Surrogate-model predictions

At the ML-estimated DFT-r2SCAN level, I interstitial migration in Y<sub>3</sub>Al<sub>5</sub>O<sub>12</sub> (Ia-3d) (garnet, charge state -1) shows a migration barrier of 1.06 eV. According to estimated DFT-r2SCAN, Cr migration by the interstitial mechanism in Cu2O (Pn-3m) (cuprite, charge +3) has a migration barrier of 0.83 eV. At the estimated DFT-r2SCAN level, diffusion of Si-site Cr via Si vacancies in SiC (F-43m) (3C, charge state -2) shows a migration barrier of 4.1 eV.